ML-HSE06 + spin-orbit coupling predicts that GaAs/In0.5Ga0.5As0.25P0.75 on GaAs(110) (remark: this method failed a lab check) has a conduction-band offset (In0.5Ga0.5As0.25P0.75 minus GaAs) of 0.06 eV.